Machine-learning estimates for real and hypothetical materials.

With ML-r²SCAN+rVV10, we obtain for Fm-3m YP(100) on P63/mmc MnAs(10-11) (remark: this method failed a lab check) a work of separation of 1.44 J/m².

With ML-r²SCAN with HSE06's shift, we obtain for amorphous P0.95W0.05O0.732N1.195 (remark: a learned potential made the glass; this method failed a lab check) an estimated Tauc gap of 4.17 eV.

With ML-DFT (r2SCAN), we obtain for a trititanium aluminide gate on a-HfO2, with 4.5 O/nm² at the interface (remark: a learned potential made the glass; this method failed a lab check) an effective work function of 3.68 eV.

With ML-DFT (r2SCAN), we obtain for HfGe in Pnma a phonon-limited resistivity at 300 K of 27.9 μΩ cm.